Values estimated by a neural network for possibly hypothetical materials:

When monoclinic Au2VSb (space group C2/m) is calculated with ML-HSE06 hybrid DFT, the predicted energy band gap is 0.00 eV. We ran ML-r2SCAN+rVV10 on amorphous Ge13Sb6Se64S17 (remark: a learned potential made the glass) and found that its ΔE_form is -0.06 eV per atom. We ran ML-r2SCAN meta-GGA on hexagonal TaNi3Ga2 (space group P63cm) and found that its K0 is 195 GPa. We ran ML-r2SCAN+rVV10 with HSE06 band edges on Os(0001)/GeO2(100) (rutile type) and found that its φBn is 0.76 eV. We ran ML-DFT (PBEsol) on the (101) surface of Y2NbMnSi2 (space group P-4m2) and found that its specific surface energy is 1.76 J/m². When orthorhombic Ba3Na2Mg4TiIn (space group Pmma) is calculated with ML-r2SCAN meta-GGA, the direction-averaged coefficient of linear thermal expansion (CLTE) at 300 K is 23.6 ppm/K. We ran ML-HSE06 hybrid DFT on rhombohedral Li2Sn(OH)6 (space group R-3) and found that its predicted energy band gap is 5.85 eV. We ran ML-r2SCAN+rVV10 on rhombohedral Sb6ON3Cl7 (space group R32) and found that its G is 11.7 GPa.